Surrogate-model predictions

Compound; Method; Remark; Work of separation [J/m²]
Ni3Si(110)/tetragonal BaTiO3(110); estimated r2SCAN+rVV10; this method failed a lab check: work of separation; 1.56
PdCu3(111)/ZrSi2(010); estimated r2SCAN+rVV10; -; 3.65
ZrTe2(0001)/cubic ZrO2(110); estimated r2SCAN+rVV10; this method failed a lab check: work of separation; 0.5
Fe(111)/Li2S(111); estimated r2SCAN+rVV10; this method failed a lab check: work of separation; 1.57
Co2FeSi(110)/SrNb2O6(010); estimated r2SCAN+rVV10; this method failed a lab check: work of separation; 1.47
Cs2HgO2(001)/NaI(100); estimated r2SCAN+rVV10; -; 0.22
MoB2(10-14)/Cu3TaS4(100); estimated r2SCAN+rVV10; this method failed a lab check: work of separation; 1.34
NbTe4(111)/NbAu2(10-10); estimated r2SCAN+rVV10; -; 2.83
P42/nmc Nb4O5(201) on Pm-3n Mo3Si(111); estimated r2SCAN+rVV10; -; 3.15
P63/mcm Y5Ge3(0001) on P63/mmc MoS2(0001); estimated r2SCAN+rVV10; this method failed a lab check: work of separation; 1.4
tetragonal ZrO2(100)/Ag2MoO4(110); estimated r2SCAN+rVV10; -; 1.41
TiSi2(001) (Fddd)/CaO(100); estimated r2SCAN+rVV10; this method failed a lab check: work of separation; 0.83
Pnma Pt2Ge3(100) on Cmcm Nb2B3(010); estimated r2SCAN+rVV10; -; 4.2
monoclinic MoO2(100)/AgCoO2(0001); estimated r2SCAN+rVV10; this method failed a lab check: work of separation; 1.34
Mg(0001)/CuAu3(111); estimated r2SCAN+rVV10; -; 2.41
Pt(001) on Hf-ended SrHfO3(101) (orthorhombic perovskite structure); estimated r2SCAN+rVV10; this method failed a lab check: a work of adhesion's change between two substrates; 1.75
Mg-terminated MgB2(0001) (aluminium diboride structure) with a La(001) overlayer; estimated r2SCAN+rVV10; this method has passed no lab check, and failed one on pairs that react; 1.6
CuGaS2(110)/ZnSe2(110); estimated r2SCAN+rVV10; -; 0.7
V3Sb(110)/TiSi2(010) (Fddd); estimated r2SCAN+rVV10; -; 5.13
ZrIr3(100)/SrTl(110); estimated r2SCAN+rVV10; -; 3.09
LiAlSi(110)/Ge(100); estimated r2SCAN+rVV10; -; 1.67
Im-3m Mo(110) on R-3m B6As(10-11); estimated r2SCAN+rVV10; this method failed a lab check: work of separation; 4.22
HfS2(0001)/ZnPdF6(0001); estimated r2SCAN+rVV10; -; 0.29
R-3c InBO3(10-11) on R-3c IrF3(01-12); estimated r2SCAN+rVV10; -; 1.37